Surrogate-model predictions

| Formula | Space group | System | Method | Result |
|---|---|---|---|---|
| baddeleyite (ZrO2) | - | interstitial Li adjacent to one Ta atom in place of a host Zr atom | ML-predicted HSE06 | charge-conserving binding energy for Ta_Zr(0) + Li_i(+1) → Ta_Zr–Li_i(+1) 0.14 eV |
| wurtzite BeO | - | N on O's site next to a vacancy of O | ML-HSE06 | charge-conserving binding energy for N_O(-1) + v_O(+2) → N_O–v_O(+1) 1.73 eV |
| HfZrO4 | Pc | interstitial K next to interstitial N, an ordered alloy | surrogate HSE06 | binding energy of the 0 complex 0.49 eV |
| ferroelectric orthorhombic HfO2 | - | vacancy left by a missing O atom and an extra Li atom between lattice sites side by side | ML-estimated HSE06 | reaction energy gain for v_O(+2) + Li_i(+1) → v_O–Li_i(+3) -0.02 eV |
| α-quartz SiO2 | - | F occupying one O site paired with Sc occupying one Si site at nearest-neighbour distance | ML-HSE06 | pair binding energy at total charge 0 2.47 eV |
| rutile SnO2 | P42/mnm | phosphorus replacing a tin atom paired with a copper interstitial | ML-HSE06 | binding energy (positive if they attract) (Fermi level at the conduction band's bottom) 0.41 eV |
| β-Ga2O3 | C2/m | interstitial Cl atom and P occupying one Ga site side by side | surrogate HSE06 | energy gain upon P_Ga(+2) + Cl_i(+1) → P_Ga–Cl_i(+3) -0.57 eV |
| 3C-SiC | F-43m | Au substituting for C next to C in place of one Si atom | surrogate HSE06 | association energy for Au_C(+2) + C_Si(0) → Au_C–C_Si(+2) 2.12 eV |